Machine-learning estimates, not calculations

formula, symmetry, case, functional, remark, result
α-Al2O3, -, complex of a substitutional Sr impurity at the Al site and a substitutional Zn impurity at the Al site, estimated hybrid DFT (HSE06), -, binding energy (positive if they attract) (Fermi level at the valence band's top) 0.28 eV
rhombohedral LaAlO3, R-3c, Mg on La's site next to interstitial Cr, ML-hybrid DFT (HSE06), shallow levels aren't counted, transition level above valence band (-1/-2) 5.25 eV
3C-SiC, F-43m, B on Si's site next to Cl on C's site, ML-hybrid DFT (HSE06), shallow levels aren't counted, transition level above valence band (+1/0) 2.13 eV
β-Ga2O3, C2/m, complex of a substitutional As impurity at the O site and a substitutional Se impurity at the O site, estimated hybrid DFT (HSE06), shallow levels aren't counted, transition level above valence band (+1/0) 2.65 eV